Machine-learning estimates for real and hypothetical materials:

- bismuth titanate (Pc, monoclinic), C incorporated on the O sublattice: ML-r²SCAN with HSE06 band edges (remark: further charges may be stable) E(+/0) - E_VBM 2.55 eV
- Au₂RbCs₃H₆ (P3̄m1, trigonal), Ba incorporated on the Cs sublattice: ML-HSE06 (remark: further charges may be stable) E(+/0) - E_VBM 2.66 eV
- molybdenum ditelluride (P6̄m2, hexagonal), Sb incorporated on the Te sublattice: ML-r²SCAN+rVV10 with HSE06 band edges (remark: further charges may be stable) E(+/0) - E_VBM 0.07 eV
- Sn2Si2O7 (P-1), I on O's site: ML-r²SCAN with HSE06 band edges (remark: further charges may be stable) E(+/0) - E_VBM 2.81 eV
- Sr₃P₄ (Fdd2, orthorhombic), O incorporated on the P sublattice: ML-DD-RSH-CAM (remark: further charges may be stable) E(+/0) - E_VBM 0.59 eV
- RbTaO3 (Cmcm), F on O's site: ML-HSE06 (remark: further charges may be stable) E(+/0) - E_VBM 4.55 eV
- Mg2InNbN4 (Pmn21), In on Nb's site: ML-HSE06 (remark: further charges may be stable) E(+/0) - E_VBM 0.81 eV
- sodium tetrafluoroaurate (C2/c, monoclinic), F-site vacancy: ML-DD-RSH-CAM (remark: further charges may be stable) E(+/0) - E_VBM 4.19 eV
- MgCa₃S₄ (P4/mmm, tetragonal), Cl incorporated on the S sublattice: ML-DD-RSH-CAM (remark: further charges may be stable) E(+/0) - E_VBM 4.08 eV
- tantalum oxynitride (C2/m, monoclinic), F incorporated on the O sublattice: ML-HSE06 (remark: further charges may be stable) E(+/0) - E_VBM 3.43 eV
- ZnCuAgSiTe₄ (I4̄, tetragonal), Sr incorporated on the Ag sublattice: ML-HSE06 (remark: further charges may be stable) E(+/0) - E_VBM 0.97 eV
- ZnYPO (R3̄m, rhombohedral), Ni incorporated on the Zn sublattice: ML-r²SCAN with HSE06 band edges (remark: further charges may be stable) E(+/0) - E_VBM 0.13 eV
- magnesium tin nitride (I4̄2d, tetragonal), Ge incorporated on the Mg sublattice: ML-r²SCAN with HSE06 band edges (remark: further charges may be stable) E(+/0) - E_VBM 2.12 eV
- zircon-type yttrium orthovanadate, interstitial H: ML-DD-RSH-CAM (remark: further charges may be stable) E(+/0) - E_VBM 3.44 eV
- Na₃OI (C2/m, monoclinic), I-site vacancy: ML-DD-RSH-CAM (remark: further charges may be stable) E(+/0) - E_VBM 3.41 eV
- Mg2BrF3 (R-3m), interstitial F: ML-DD-RSH-CAM (remark: further charges may be stable) E(+/0) - E_VBM 2.20 eV
- AlGaP₂ (P4̄m2, tetragonal), P-site vacancy: ML-r²SCAN with HSE06 band edges (remark: further charges may be stable) E(+/0) - E_VBM 1.47 eV
- Na₂K₁₄Te₃Se₂₁ (Cmc2₁, orthorhombic), O incorporated on the Se sublattice: ML-r²SCAN with HSE06 band edges (remark: further charges may be stable) E(+/0) - E_VBM 0.42 eV
- Ga3AlAs4 (P-43m), Mn on Ga's site: ML-HSE06 (remark: further charges may be stable) E(+/0) - E_VBM 0.01 eV
- AgOTiS₃ (Pnma, orthorhombic), As incorporated on the S sublattice: ML-r²SCAN with HSE06 band edges (remark: further charges may be stable) E(+/0) - E_VBM 0.33 eV
- ZnEr₂S₄ (Fd3̄m, cubic), F incorporated on the S sublattice: ML-r²SCAN+rVV10 with HSE06 band edges (remark: further charges may be stable; 4f levels left out) E(+/0) - E_VBM 1.73 eV
- Ni3ZnO4 (P4/mmm), Tm on Ni's site: ML-HSE06 (remark: further charges may be stable; 4f levels left out) E(+/0) - E_VBM 3.43 eV
- Zn2AlO2N (Cmc21), Mg on Al's site: ML-DD-RSH-CAM (remark: further charges may be stable) E(+/0) - E_VBM 0.89 eV
- calcium pyrovanadate (C2/m, monoclinic), Mo incorporated on the vanadium sublattice: ML-HSE06 (remark: further charges may be stable) E(+/0) - E_VBM 3.71 eV
- strontium titanium oxide (R3̄, rhombohedral), Ti-site vacancy: ML-HSE06 (remark: further charges may be stable) E(+/0) - E_VBM 1.56 eV
- cubic zirconium oxysulfide, O-site vacancy: ML-DD-RSH-CAM (remark: further charges may be stable) E(+/0) - E_VBM 2.42 eV
- CuLaO₂ (P6₃/mmc, hexagonal), O-site vacancy: ML-r²SCAN with HSE06 band edges (remark: further charges may be stable) E(+/0) - E_VBM 1.71 eV
- Mo₃Mg₂O₈ (P6₃mc, hexagonal), interstitial H: ML-r²SCAN with HSE06 band edges (remark: further charges may be stable) E(+/0) - E_VBM 1.71 eV
- magnesium carbonate (R3̄c, rhombohedral), F incorporated on the O sublattice: ML-DD-RSH-CAM (remark: further charges may be stable) E(+/0) - E_VBM 6.08 eV
- AlV3Te9 (C2/c), interstitial H: ML-HSE06 (remark: further charges may be stable) E(+/0) - E_VBM 0.43 eV
- ZnMgSe₂ (R3m, rhombohedral), In incorporated on the Zn sublattice: ML-r²SCAN+rVV10 with HSE06 band edges (remark: further charges may be stable) E(+/0) - E_VBM 2.65 eV
- AlPS4 (P-42c), Mg on Al's site: ML-DD-RSH-CAM (remark: further charges may be stable) E(+/0) - E_VBM 0.80 eV